Approximate values: calculated results with some random noise added.

Q: What is the approximate r2SCAN 3D migration energy barrier Em for diffusion of In-site Hf via In vacancies in In2O3 (indium oxide) (#206, bixbyite, -2 charge state)? A: about 3.20 eV.
Approximate HSE06 puts the (0 0 1) in-plane migration barrier for interstitial Ni diffusion in BeO (beryllium oxide) (#186, wurtzite, +2 charge state, unpaired electrons: 2) at 1.22 eV.
The value we adopt for the approximate HSE06 [1 0 1] migration barrier of interstitial W diffusion in ZrO2 (zirconia) (#14, monoclinic, +2 charge state) is about 3.0 eV.
Note on interstitial As diffusion in LaAlO3 (lanthanum aluminate) (#167, rhombohedral, -1 charge state) (remark: r2SCAN's barrier changed by -0.35 eV from the smaller supercell to the larger, so it may not be converged in the cell's size): 3D migration energy barrier Em with approximate HSE06 is about 0.96 eV.
Applied to diffusion of Ti-site Si via Ti vacancies in TiN (titanium nitride) (#225, rock-salt) (remark: The lowest form has the vacancy as far from the guest as the definition allows, so they may repel, and be kept together only by the definition), approximate r2SCAN gives the 3D migration energy barrier Em as about 3.83 eV.
Result for diffusion of Ti-site Sc via Ti vacancies in TiO2 (titanium dioxide) (#136, rutile, -5 charge state) (remark: The guest and the vacancy have formal charges of one sign, so they may repel, and be kept together only by the definition), approximate r2SCAN level, 3D migration energy barrier Em: 2.03 eV.
The approximate r2SCAN number for the [0 1 0] migration barrier of Sb migration by the interstitial mechanism in GeO2 (P42/mnm, rutile, charge +5) is 3.01 eV.
In approximate r2SCAN, the (0 0 1) in-plane migration barrier associated with interstitial Li diffusion in BeO (beryllium oxide) (#186, wurtzite, +1 charge state) is 1.33 eV.
Using approximate r2SCAN, we find that the [0 1 0] migration barrier for interstitial Ge diffusion in YF3 (yttrium fluoride) (#62, orthorhombic, +4 charge state) is about 1.97 eV.
The value we adopt for the approximate r2SCAN (0 0 1) in-plane migration barrier of interstitial Cl diffusion in TiO2 (titanium dioxide) (#141, anatase, +1 charge state) is 0.93 eV.
Estimated 3D migration energy barrier Em for interstitial F diffusion in GaSb (gallium antimonide) (#216, zinc-blende, -1 charge state) (approximate r2SCAN): about 0.85 eV.
Result for Sn migration by the interstitial mechanism in InP (F-43m, zinc-blende, charge 0), approximate HSE06 level, 3D migration energy barrier Em: about 1.23 eV.
Method: approximate r2SCAN; property: 3D migration energy barrier Em; structure: diffusion of Mo-site Re via Mo vacancies in Mo (molybdenum) (#229, bcc); value: about 2.0 eV.
System: interstitial Hf diffusion in ZnS (zinc sulfide) (#216, zinc-blende, +4 charge state) (remark: In r2SCAN a form with the displaced host atom further from the guest, or the host further rearranged, lies up to 0.3 eV below the lowest compact form); functional: approximate HSE06; 3D migration energy barrier Em: about 1.2 eV.
The approximate HSE06 functional places the 3D migration energy barrier Em for interstitial Pd diffusion in MgO (magnesium oxide) (#225, rock-salt, +2 charge state) at 1.19 eV.
Approximate HSE06 3D migration energy barrier Em for interstitial Mn diffusion in Al2O3 (alumina) (#167, corundum, +3 charge state, unpaired electrons: 2) (remark: If the spin changes on the way, to 4 unpaired electrons, the barrier in r2SCAN could be as low as 2.45 eV; In HSE06 the form with 4 unpaired electrons is 0.11 eV lower, and its own barrier is 2.27 eV): 4.1 eV.
